Rough figures, taken from calculations and perturbed at random

4H-SiC (space group P63mc), nearest-neighbour pair of Mg at a site normally held by Si and Be occupying one Si site by approximate HSE06 → energy lowering upon pairing, Be_Si(-1) + Mg_Si(-1) → Be_Si–Mg_Si(-2) -0.33 eV
hexagonal GaN, Sc_Ga substitution paired with a Ga_i interstitial by approximate HSE06 (remark: the host may rearrange around Sc_Ga–Ga_i(-1)) → association energy for Sc_Ga(0) + Ga_i(+1) + 2 e⁻ → Sc_Ga–Ga_i(-1) 0.76 eV
silicon, interstitial Co by approximate HSE06 → +1/0 thermodynamic level below the CBM -0.03 eV
monoclinic HfO2, Ti occupying one Hf site and a single Lu atom replacing Hf side by side by approximate HSE06 → energy released by the reaction Lu_Hf(0) + Ti_Hf(+1) → Lu_Hf–Ti_Hf(+1) 0.41 eV